Estimated by a model fitted to DFT

cubic ScNiBi (110) covered by orthorhombic Cu2SnTe3 (010)
functional: surrogate r²SCAN+rVV10
remark: this method failed a lab check: work of separation
interface separation energy: 1.8 J/m^2

I4/mcm Pt3Ge(101) on Im-3m Ta(100)
functional: surrogate r²SCAN+rVV10
interface separation energy: 4.95 J/m^2